# Approximate values from a learned model for known or invented materials (not simulated directly)

Task: estimate the ML-r2SCAN with HSE06 band edges result for a Na monovacancy in NaN₃O₈ in #30 (remark: further charges may be stable).
Answer: transition level above valence band (0/-1) 1.98 eV

Task: estimate the ML-hybrid DFT (HSE06) result for a Cr-for-Ga substitution in AgGaS₂ in #26 (remark: further charges may be stable).
Answer: transition level above valence band (0/-1) 1.06 eV

Q: What does ML-DD-RSH-CAM give for an Al-for-Be substitution in Be₂Si₂As₃P in #5 (remark: further charges may be stable)?
A: The transition level above valence band (0/-1) is 1.94 eV.

Task: estimate the ML-r2SCAN with HSE06 band edges result for an As-for-Te substitution in MgZn₂BeTe₄ in #7 (remark: further charges may be stable).
Answer: transition level above valence band (0/-1) 0.33 eV